Surrogate-model predictions

When Mn atom at an interstitial site in charge state +2 in wurtzite AlN is calculated with ML-r2SCAN, the diffusion barrier is 1.82 eV.
We ran ML-predicted HSE06 on migration of interstitial nickel in BAs in F-43m (zinc-blende, charge +2) and found that its activation energy for migration is 1.78 eV.
We ran ML-predicted r2SCAN on Bi migration by the vacancy mechanism in SiC in P63mc (4H, on C's site, paired with a vacancy of C, charge +2) and found that its hopping barrier for long-range diffusion is 6.56 eV.
We ran surrogate r2SCAN on O_As with a neighbouring V_As carrying total charge 0 in GaAs (zinc-blende) and found that its activation energy for migration is 2.64 eV.
When Co migration by the interstitial mechanism in ZnO in P63mc (wurtzite, charge +1) is calculated with ML-r2SCAN, the energy barrier for diffusion (excluding formation) is 0.81 eV.
When migration of interstitial chlorine in C in Fd-3m (diamond-cubic, charge 0) is calculated with ML-predicted r2SCAN, the migration enthalpy is 1.9 eV.
We ran estimated r2SCAN on diffusing Sn interstitials, q = 0 in zinc-blende CdTe and found that its diffusion barrier is 0.65 eV.
When the interstitial Cu atom in charge state -1 in polar orthorhombic HfO2 is calculated with ML-predicted r2SCAN, the migration energy is 1.01 eV.
We ran ML-predicted r2SCAN on the +1 state of W(i) in monoclinic ZrO2 and found that its migration barrier is 3 eV.
We ran surrogate r2SCAN on P(i) in charge state +3 in In2O3 in Ia-3 (bixbyite) and found that its migration barrier is 1.65 eV.
We ran ML-predicted r2SCAN on diffusing Sb interstitials, q = +1 in germanium and found that its long-range migration barrier is 1.05 eV.
When Ga_O + V_O complex [+1] in BeO in P63mc (wurtzite) is calculated with ML-HSE06, the migration barrier is 4.49 eV.
When Pt substituting Si and migrating via a Si vacancy in charge state 0 in Si in Fd-3m (diamond-cubic) is calculated with estimated r2SCAN, the migration enthalpy is 1.46 eV.
We ran estimated r2SCAN on interstitial Au, q = +3 in Al2O3 (θ-phase) and found that its migration barrier is 1.17 eV.
When Be(Ti) diffusing via V(Ti) with charge -6 in TiO2 in I41/amd (anatase) is calculated with estimated HSE06, the migration barrier is 1.93 eV.
We ran estimated HSE06 on migration of interstitial C in SiGe in F-43m (ordered zinc-blende, charge +2) and found that its migration barrier is 0.92 eV.
We ran ML-predicted r2SCAN on O-site Si with an adjacent O vacancy in the 0 charge state in SnO2 in P42/mnm (rutile) and found that its long-range migration barrier is 2.72 eV.
When Al(i) in charge state +1 in GeO2 in P42/mnm (rutile) is calculated with ML-estimated r2SCAN, the migration energy is 1.67 eV.
We ran estimated r2SCAN on Pd interstitial in the +2 charge state in InP (zinc-blende) and found that its migration barrier is 0.82 eV.
We ran ML-predicted r2SCAN on the +2 state of substitutional C on the N sublattice diffusing with a N vacancy in orthorhombic Si2N2O and found that its hopping barrier for long-range diffusion is 3.88 eV.
When Zr interstitial [+4] in GaN in P63mc (wurtzite) is calculated with ML-predicted HSE06, the migration barrier is 1.71 eV.
When W_int in charge state +2 in cuprite Cu2O is calculated with ML-predicted r2SCAN, the energy barrier for diffusion (excluding formation) is 0.91 eV.
When the +2 state of Ta in interstitial configuration in AlAs in F-43m (zinc-blende) is calculated with ML-r2SCAN, the kinetic barrier to long-range diffusion is 1.8 eV.
When diffusing Ge interstitials [+2] in ZrSiO4 in I41/amd (zircon-type) is calculated with surrogate HSE06, the migration energy is 0.5 eV.